Compound	Symmetry	Functional	HSE06-D4 adsorption energy of NH2 [eV]
HfCu3Al2(110) surface	Cmmm	an ML model of the study of adsorption in HSE06+D4 (starting from r2SCAN's structures)	-1.4